{"formula": "Dion–Jacobson Nb3Pb2RbO10", "xc": "ML-r2SCAN", "frequency of the strongest IR mode [1/cm]": 149}
{"formula": "UZn3O6", "sg": "R-3", "xc": "ML-r2SCAN", "frequency of the strongest IR mode [1/cm]": 535}
{"formula": "CdN2", "sg": "I4122", "xc": "ML-r²SCAN+rVV10 and r²SCAN", "frequency of the strongest IR mode [1/cm]": 1105}
{"formula": "potassium tetrafluorochlorate(III)", "sg": "Immm", "xc": "ML-r2SCAN", "frequency of the strongest IR mode [1/cm]": 493}
{"formula": "Sr2Zr3O8", "sg": "C2/m", "xc": "ML-r2SCAN", "frequency of the strongest IR mode [1/cm]": 281}
{"formula": "Cr2MgF12", "sg": "P-1", "xc": "ML-r²SCAN+U+rVV10 and HSE06", "frequency of the strongest IR mode [1/cm]": 595}
{"formula": "Lu2Ge2O7", "sg": "C2/m", "xc": "ML-r2SCAN", "frequency of the strongest IR mode [1/cm]": 743}
{"formula": "Hg2Te3As6", "sg": "Pbam", "xc": "ML-r²SCAN+rVV10 and r²SCAN", "frequency of the strongest IR mode [1/cm]": 157}